Estimates from a network trained on simulations (not first-principles results)

With ML-RPBE, we obtain for Nb₄S₄Ti (0 1 0) in No. 8 an energy of sulfur adsorption with the revised Perdew–Burke–Ernzerhof (RPBE) functional of -2.1 eV.
Calculations on P₃Pt₇Th₁₀ in No. 193 with ML-r2SCAN meta-GGA yield a Drude plasma energy ħΩ_p of 2.2 eV.
Calculations on In0.25Al0.1875Ga0.5625As/GaAs on InP(001) with ML-HSE06 + spin-orbit coupling (remark: this method failed a lab check) yield a conduction band offset (GaAs relative to In₀.₂₅Al₀.₁₈₇₅Ga₀.₅₆₂₅As) of 0.0 eV.
With ML-r2SCAN+rVV10, we obtain for amorphous W43N52O5 at 2.488 g/cm³ (remark: a learned potential made the glass) a ΔE_f of -0.3 eV/atom.
Calculations on Rb3CuNi2Te3 in Pmna with ML-HSE06 hybrid DFT yield a predicted band gap of 1.5 eV.
With ML-DD-RSH-CAM, we obtain for a vacant O site in O₇Si₂Y₂ in No. 227 (remark: further charges may be stable) a (+1/0) level relative to the valence band maximum of 5.4 eV.
Calculations on the PbHf₀.₇₅Ge₀.₂₅O₃/PbZr₀.₅Ti₀.₅O₃ interface, strained to KNbO₃ (001) with an ML model of a dielectric-dependent hybrid + spin-orbit coupling (remark: this method failed a lab check) yield a valence band offset (PbHf₀.₇₅Ge₀.₂₅O₃ relative to PbZr₀.₅Ti₀.₅O₃) of -0.2 eV.
Calculations on CuIn₂N₂O₂Ra in No. 2 with ML-r2SCAN meta-GGA yield a mean κ_lat at 300 K with no phonon–isotope scattering (r2SCAN phonon BTE) of 3 W/mK.
With ML-r2SCAN+rVV10 with HSE06 band edges, we obtain for zinc germanium nitride (010) on a trigonal silica(101̄0) substrate a valence band offset (ZnGeN₂ relative to SiO₂) of 2.1 eV.
With ML-r2SCAN meta-GGA, we obtain for Na2Cu(OH)4 in Pna21 a CBM effective mass of 15 m_0.
With ML-r2SCAN+rVV10, we obtain for a single Cl ↔ N site swap in AsCl₇NTa in No. 14 (charge: 0) a total energy change on exchanging the positions of two nearby atoms of 3.0 eV.
Calculations on zinc(0001) bonded to rock salt-structured magnesium oxide (110) with ML-r2SCAN+rVV10 with HSE06 band edges yield an n-SBH of 2.8 eV.
Calculations on KPS₄Sn in No. 14 with ML-r2SCAN+rVV10 yield a shear modulus μ of 8 GPa.
With ML-r2SCAN meta-GGA, we obtain for Al₅MnSc₂ in No. 139 a room-temperature resistivity of 22 uOhm cm.
With ML-r2SCAN meta-GGA, we obtain for MgHf5Ir6 in Immm a predicted band gap of 0.0 eV.
Calculations on Li10MnZn4CoBiO15 in P-1 with ML-r2SCAN meta-GGA yield a predicted band gap of 0.7 eV.
Calculations on Fm-3m LiBr(100) on Cm ScAl3N4(010) [wurtzite (11-20)] with ML-r2SCAN+rVV10 with HSE06 band edges yield a valence band offset (LiBr relative to ScAl₃N₄) of -0.9 eV.
With ML-r2SCAN meta-GGA, we obtain for In₃Ni₂Y₃ (101̄0) in No. 189 a work function of 3.7 eV.
With ML-r2SCAN meta-GGA, we obtain for amorphous Sr52Sb48 oxynitride with 40% N (remark: a learned potential made the glass) a predicted band gap including tail states of 2.2 eV.
With ML-r2SCAN meta-GGA, we obtain for Se₄TaTl₃ (1 1 0) in No. 217 a VBM depth below vacuum of 5.4 eV.
With ML-r2SCAN meta-GGA, we obtain for GeMg₂P₄Sn in No. 82 a formation energy from the elements of -0.4 eV/atom.
With ML-r2SCAN+rVV10, we obtain for the (100) surface of CsLaGa2Te3 in C2 a VBM depth below vacuum of 3.2 eV.
Calculations on the In₀.₄₃₇₅Al₀.₅₆₂₅As/germanium interface, strained to Si₀.₅Ge₀.₅ (001) with ML-HSE06 + spin-orbit coupling (remark: this method failed a lab check) yield a conduction band offset (Ge relative to In₀.₄₃₇₅Al₀.₅₆₂₅As) of 0.0 eV.
Calculations on Ag₅Br₂PSe₄ in No. 38 with ML-HSE06 hybrid DFT yield a predicted band gap of 1.7 eV.